Surrogate-model predictions.

When P63/mmc Co(0001) on P-4m2 AlInP2(100) [zincblende (110)] is calculated with ML-r2SCAN+rVV10 (remark: this method failed a lab check), the ideal work of separation is 2.40 J m⁻². When the LiGa(111)/V₃Si(110) interface is calculated with ML-r2SCAN+rVV10 (remark: this method failed a lab check), the ideal work of separation is 3.00 J m⁻². We ran ML-r2SCAN+rVV10 on Pnma SnS(100) on I-42d CuGaSe2(101) (remark: this method failed a lab check) and found that its ideal work of separation is 0.34 J m⁻². We ran ML-r2SCAN+rVV10 on the MnIr(110)/SrBi₂O₄(100) interface (remark: this method failed a lab check) and found that its ideal work of separation is 1.17 J m⁻². We ran ML-r2SCAN+rVV10 on the MgAg(110)/Sm(0001) interface (remark: this method failed a lab check) and found that its ideal work of separation is 2.10 J m⁻². When C2/m Nb2Se(100) on Fm-3m Cu(100) is calculated with ML-r2SCAN+rVV10 (remark: this method failed a lab check), the ideal work of separation is 2.08 J m⁻². We ran ML-r2SCAN+rVV10 on Pnma Co2Si(101) on I4/mmm WSi2(101), fit 4 (remark: this method failed a lab check) and found that its ideal work of separation is 4.34 J m⁻². We ran ML-r2SCAN+rVV10 on the Ta₂C(011̄1)/In₂O₃(100) interface (remark: this method failed a lab check) and found that its ideal work of separation is 2.90 J m⁻². We ran ML-r2SCAN+rVV10 on the Co₂MnGa(100)/cubic C(111) interface (remark: this method failed a lab check) and found that its ideal work of separation is 6.01 J m⁻². We ran ML-r2SCAN+rVV10 on Cmcm V2B3(010) on P-3m1 La2O3(01-11) (remark: this method failed a lab check) and found that its ideal work of separation is 1.86 J m⁻². We ran ML-r2SCAN+rVV10 on the Ti₅Se₄(110)/NaCl(100) interface (remark: this method failed a lab check) and found that its ideal work of separation is 0.34 J m⁻². We ran ML-r2SCAN+rVV10 on the PtCoO₂(011̄2)/YGe(001) interface (remark: this method failed a lab check) and found that its ideal work of separation is 2.42 J m⁻². When the ZrGe₂(021)/Ru(0001) interface is calculated with ML-r2SCAN+rVV10 (remark: this method failed a lab check), the ideal work of separation is 3.63 J m⁻². We ran ML-r2SCAN+rVV10 on Pm-3m ScPd3(100) on Im-3m W(110) (remark: this method failed a lab check) and found that its ideal work of separation is 4.54 J m⁻². We ran ML-r2SCAN+rVV10 on the CaTiO₃(001)/Ba₃As₂O₈(0001) interface (remark: this method failed a lab check) and found that its ideal work of separation is 0.54 J m⁻². When P-3m1 Ag2F(01-11) on P4/nmm WO3(001) is calculated with ML-r2SCAN+rVV10 (remark: this method failed a lab check), the ideal work of separation is 0.65 J m⁻². When the Mg₂GeO₄(111)/InGaO₃(0001) interface is calculated with ML-r2SCAN+rVV10 (remark: this method failed a lab check), the ideal work of separation is 2.67 J m⁻². We ran ML-r2SCAN+rVV10 on the cubic NbN(100)/SrWO₄(001) interface (remark: this method failed a lab check) and found that its ideal work of separation is 1.09 J m⁻². We ran ML-r2SCAN+rVV10 on the TaRuSb(110)/PbSe(100) interface (remark: this method failed a lab check) and found that its ideal work of separation is 1.56 J m⁻². When the hexagonal C(0001)/hexagonal MoS₂(0001) interface is calculated with ML-r2SCAN+rVV10 (remark: this method failed a lab check), the ideal work of separation is 0.34 J m⁻². When the CuSe₂(101)/TiSi₂(010) (Fddd) interface is calculated with ML-r2SCAN+rVV10 (remark: this method failed a lab check), the ideal work of separation is 2.16 J m⁻². When R-3m PdCoO2(0001) on Fm-3m Li2Se(110) is calculated with ML-r2SCAN+rVV10 (remark: this method failed a lab check), the ideal work of separation is 1.98 J m⁻². When I4/mmm WSi2(110) on R-3m KLaO2(10-14), fit 2 is calculated with ML-r2SCAN+rVV10 (remark: this method failed a lab check), the ideal work of separation is 1.05 J m⁻². When the MgCl₂(0001)/ZrSe₂(0001) interface is calculated with ML-r2SCAN+rVV10 (remark: this method failed a lab check), the ideal work of separation is 0.20 J m⁻².